ML estimates for real and hypothetical materials

crystal, symmetry, theory, remark, result
Al2HgO4, "I-4, no. 82", ML-r²SCAN, -, bulk modulus 99 GPa
amorphous Ge16Te45Se39, -, ML-r2SCAN with HSE06's shift, a learned potential made the glass; this method failed a lab check, predicted Tauc band gap 0.9 eV
C6F8Lu2O6Ru, "I4/m, no. 87", ML-r2SCAN+rVV10, -, electron effective mass 6 m_e
V2ZrIr, Fm-3m, ML-GGA-PBEsol, -, modulus of rigidity 73 GPa